crystal  space group  case  method  remark  result
NaBi3O2(PO4)2  P1  interstitial O  ML-HSE06 hybrid DFT  further charges may be stable  (−/0) acceptor level above the valence band 1.73 eV
SrMn₃Ga₁₁FeAu  C2, No. 5  -  ML-r2SCAN meta-GGA  -  estimated electronic band gap 0.00 eV
CdGeAsP  Cc, No. 9  point defect Li_Cd  ML-HSE06 hybrid DFT  further charges may be stable  (−/0) acceptor level above the valence band 0.00 eV
MgAl2SiAs4  Pmn21  (110) surface  an ML model of the study of adsorption in HSE06+D4 (starting from r²SCAN's structures)  -  hydrogen adsorption energy E_ads at the HSE06-D4 level 0.69 eV
intermetallic ThRu₃In₂  Pmm2, No. 25  -  ML-r2SCAN meta-GGA  -  bulk modulus 144 GPa
Mn(SO₄)Cl  C2/c, No. 15  -  ML-r2SCAN meta-GGA  -  G 22.6 GPa
melt-quenched amorphous TiZrBP (atomic ratio Ti:Zr:B:P = 17:8:7:68)  -  -  ML-r2SCAN meta-GGA  a learned potential made the glass  energy of formation from the elements -0.54 eV atom⁻¹
Ga₀.₆₈₇₅In₀.₃₁₂₅Sb/AlSb heterojunction on a (110) GaSb substrate  -  -  ML-HSE06 + SOC  this method failed a lab check  barrier height for electrons going from In₀.₃₁₂₅Ga₀.₆₈₇₅Sb to AlSb 0.49 eV
FrNaSnF6  Pbcn  -  ML-r2SCAN meta-GGA  -  CBM effective mass 0.61 mₑ
AmGaO₃ (americium gallium oxide)  R3̄c, No. 167  -  ML-r²SCAN, without spin-orbit coupling, averaged at 300 K, over all directions  -  average effective mass of holes 5.8 mₑ
Ge0.875Sn0.125/In0.1875Ga0.8125As on Si(001)  -  -  ML-HSE06 + SOC  this method failed a lab check  barrier height for electrons going from Ge₀.₈₇₅Sn₀.₁₂₅ to In₀.₁₈₇₅Ga₀.₈₁₂₅As -0.01 eV
Ba₃FeYSe₆ (barium iron yttrium selenide)  R3̄c, No. 167  -  ML-r²SCAN+rVV10  -  effective mass of holes 2.39 mₑ
Hf4Si3Sn3Ir8  P4/mcc  -  ML-DFT (PBEsol)  -  ρ(300 K) 61 micro-ohm cm
bcc columbium  -  single tin impurity atom  ML-r2SCAN meta-GGA  -  solution energy relative to the elemental solute -0.80 eV
intermetallic Nd₂Nb₃(100) surface  C2, No. 5  -  ML-r2SCAN meta-GGA  -  electron work function 2.78 eV
melt-quenched amorphous Si–Ta–Y–O (13.5 at.% Si, 13.1 at.% Ta, 5.4 at.% Y and 67.9 at.% O)  -  -  ML-r2SCAN meta-GGA  a learned potential made the glass  estimated E_gap (incl. tail states) 3.95 eV